Calculated results with some random noise added

approximate HSE06 hybrid DFT gives a complex of a Ti-for-Hf substitution and a Hf-site vacancy in HfO2 (hafnium oxide) (#29) (remark: Ti_Hf–v_Hf(-4) may not be converged; Ti_Hf–v_Hf can rearrange into a lower defect) a (2-/4-) defect level above the top of the valence band of 2.02 eV.
approximate HSE06 hybrid DFT gives a complex of a Ge-for-Zr substitution and a N-for-O substitution in monoclinic zirconia (#14) a (-/3-) defect level above the top of the valence band of 4.17 eV.
approximate HSE06 hybrid DFT gives Sn on Si's site next to a vacancy of Si in α-quartz SiO2 (P3221) (remark: Sn_Si–v_Si(-1) can rearrange into a lower defect; Sn_Si–v_Si(-2) can rearrange into a lower defect; Sn_Si–v_Si(-2) may not be converged; Sn_Si–v_Si can rearrange into a lower defect) a (-/2-) defect level above the top of the valence band of 4.5 eV.